## ZnHg2Sb12As12S3 [C2/c]
ML-r²SCAN and r²SCAN+rVV10 results
static dielectric constant: 25.7

## TiTa2Co2CuInSn2 [Imm2]
ML-HSE06+D3 results
static dielectric constant: 31.2

## GaO3 [C2/m]
ML-r²SCAN+U+rVV10 and PBEsol+U results
static dielectric constant: 7.9

## LiAlAs2O7 [C2]
ML-r2SCAN meta-GGA results
static dielectric constant: 9.9